* UPd2In (space group Fm-3m): ML-r2SCAN interband ε_2 at 0.75 eV 57
* tetragonal Ti3Pd2Cu (space group P4/mmm): ML-r2SCAN interband ε_2 at 0.75 eV 57
* Ce2Cu4AgSn3 (space group P-4m2): ML-r2SCAN interband ε_2 at 0.75 eV 43.4
* HfZr5Zn6 (space group Cmmm): ML-r2SCAN interband ε_2 at 0.75 eV 36.5
* tetragonal CaPt5Si2 (space group I4/mmm): ML-r2SCAN interband ε_2 at 0.75 eV 35.1
* monoclinic Hf4Sn2N3 (space group C2/m): ML-r2SCAN interband ε_2 at 0.75 eV 38.7
* CoOs2B2 (space group P4/mbm): ML-r2SCAN interband ε_2 at 0.75 eV 55
* monoclinic Zn8CuNi2 (space group C2/m): ML-r2SCAN interband ε_2 at 0.75 eV 39.0
* Ca8Au2Sc (space group P-3): ML-r2SCAN interband ε_2 at 0.75 eV 49.0
* hexagonal CaNi6P4 (space group P-6m2): ML-r2SCAN interband ε_2 at 0.75 eV 46.0
* orthorhombic LaMgGa2 (space group Cmcm): ML-r2SCAN interband ε_2 at 0.75 eV 29.0
* Ba2ZnIr2 (space group R-3m): ML-r2SCAN+rVV10 interband ε_2 at 0.75 eV 21.7
* tetragonal Pd12Cu3Ge (space group P4/mmm): ML-r2SCAN interband ε_2 at 0.75 eV 66
* orthorhombic Au6TeBi2 (space group Immm): ML-r2SCAN+rVV10 interband ε_2 at 0.75 eV 53
* tetragonal Hf3Sc4Pt5S11 (space group P4/nmm): ML-r2SCAN interband ε_2 at 0.75 eV 11.5
* LiY6Ni2 (space group Immm): ML-r2SCAN interband ε_2 at 0.75 eV 44.0
* rhombohedral ScTiFe2As6P2 (space group R-3m): ML-r2SCAN interband ε_2 at 0.75 eV 23.0
* Y3Sc3Ge10Ir2 (space group Ibam): ML-r2SCAN interband ε_2 at 0.75 eV 37.8
* tetragonal La2SrRb2 (space group P4/mbm): ML-r2SCAN interband ε_2 at 0.75 eV 35.3
* La2Ir3RuAl4 (space group P-4m2): ML-r2SCAN interband ε_2 at 0.75 eV 38.8
* orthorhombic Rh6Zn5Ge (space group Cmmm): ML-r2SCAN interband ε_2 at 0.75 eV 18.8
* tetragonal NiRu4Zn5 (space group P4/mmm): ML-r2SCAN interband ε_2 at 0.75 eV 50.5
* Cs6GaBi2 (space group Immm): ML-r2SCAN+rVV10 interband ε_2 at 0.75 eV 3.17
* orthorhombic CaCu6Mg6 (space group Immm): ML-r2SCAN interband ε_2 at 0.75 eV 67
* Sc5Zn3 (space group P2/c): ML-r2SCAN interband ε_2 at 0.75 eV 42.6
* tetragonal Pd4Li4Ru5 (space group I4/m): ML-r2SCAN interband ε_2 at 0.75 eV 84
* Ba3CaCu4P4Au4 (space group P3m1): ML-r2SCAN interband ε_2 at 0.75 eV 7.6
* trigonal Ga2Sn3Pd7Se6 (space group P312): ML-r2SCAN interband ε_2 at 0.75 eV 28.8
* Sc3Mg3In2 (space group Pmmm): ML-r2SCAN interband ε_2 at 0.75 eV 37.4
* Mg4Ta2CoCu2Pd24 (space group P4/nmm): ML-r2SCAN interband ε_2 at 0.75 eV 56
* filled skutterudite SrRu4Sb12: ML-r2SCAN interband ε_2 at 0.75 eV 12.1
* tetragonal TiRuPt2 (space group I4/mmm): ML-r2SCAN interband ε_2 at 0.75 eV 41.0